These calculated values have been blurred a little, so none is exact.

Modelling a crystalline HfTaN2/a-HfO2 gate stack, interfacial oxygen 4.5 nm⁻² (remark: a learned potential made the glass) with approximate DFT-r2SCAN, one finds that the ideal work of separation with unrelaxed surfaces is 5.49 J/m2.
According to approximate DFT-r2SCAN, the ideal work of separation with unrelaxed surfaces for a Ba3Au/a-HfO2 gate stack (remark: a learned potential made the glass) equals 2.24 J/m2.
Within the approximate r2SCAN+rVV10 approximation, the work of separation without relaxation for ML GeSe supported on Td-WTe2 takes the value about 0.1 J/m2.
In this work, the work of separation without relaxation for monolayer WSSe (Se side down) on Ag(100) at the approximate r2SCAN+rVV10 level is 0.46 J/m2.
